Predictions of a model fitted to DFT for real and hypothetical materials (not simulated directly)

When the InGaAs (In content 31.25%)/Ge heterojunction, coherently strained to (001)-oriented GaAs is calculated with ML-HSE06 + spin-orbit coupling (remark: this method failed a lab check), the band offset VBM(In0.3125Ga0.6875As) − VBM(Ge) is -0.41 eV.

We ran ML-DFT (r2SCAN) on rhombohedral strontium silver germanide (Sr3Ag7Ge2) in R-3m and found that its bare plasma frequency ωpl is 3.51 eV.

When La2Mg9 in Cmcm is calculated with ML-DFT (r2SCAN), the B0 is 37.5 GPa.

We ran ML-DFT (r2SCAN) on rhombohedral titanium indium nitride (Ti6InN) in R-3 and found that its shear modulus μ is 61 GPa.

We ran ML-r2SCAN with HSE06 band edges on ZrGe on 6H-SiC(0001) (remark: this method failed a lab check) and found that its Schottky barrier height for electrons is 0.96 eV.

We ran ML-DFT (r2SCAN) on amorphous 47.2In2O3–38Ga2O3–14.8WO3 (mol%) (remark: a learned potential made the glass) and found that its static relative permittivity is 14.7.

When triclinic C7H5LaO7S(1 1 0) in P-1 is calculated with ML-r2SCAN+rVV10, the VBM depth below vacuum is 6.43 eV.

When a SrTe(100) (Fm-3m)/SrHfO3(010) (Pnma) stack is calculated with ML-r2SCAN+rVV10 with HSE06 band edges, the band offset VBM(SrTe) − VBM(SrHfO3) is 3.21 eV.

When orthorhombic chromium gallium germanide (Cr6Ga5Ge) in Cmmm is calculated with ML-DFT (r2SCAN), the shear modulus μ is 62 GPa.

When the NaNbO3/Sr0.5Ca0.5Zr0.5Hf0.5O3 heterojunction, coherently strained to (001)-oriented CaSnO3 is calculated with an ML model of a dielectric-dependent hybrid + spin-orbit coupling (remark: this method failed a lab check), the band offset VBM(NaNbO3) − VBM(Sr0.5Ca0.5Zr0.5Hf0.5O3) is 0.44 eV.

We ran ML-r2SCAN with HSE06 band edges on F(O) in monoclinic yttrium sesquioxide (Y2O3) in C2/m (remark: further charges may be stable) and found that its ε(1+/0) − Ev is 5.26 eV.

When the (1 0 0) surface of orthorhombic calcium metaniobate (CaNb2O6) in Pbam is calculated with ML-r2SCAN+rVV10, the VBM depth below vacuum is 7.02 eV.

When beta-Ca3Al2N4(1 1 0) is calculated with ML-DFT (r2SCAN), the γ_surf is 1.38 J/m^2.

When an InP(100) (F-43m)/MoTe2(0001) (P63/mmc) junction, coincidence cell 2 is calculated with ML-r2SCAN+rVV10 (remark: this method failed a lab check), the work of interfacial separation is 0.36 J/m^2.

When a PdCoO2(01-15) (R-3m)/Cu(111) (Fm-3m) junction, coincidence cell 2 is calculated with ML-r2SCAN+rVV10 (remark: this method failed a lab check), the work of interfacial separation is 2.51 J/m^2.

When tetragonal Mg-Ni-Ag-Rh compound Mg4Ni4AgRh2 in P-4m2 is calculated with ML-DFT (r2SCAN), the estimated energy gap is 0.00 eV.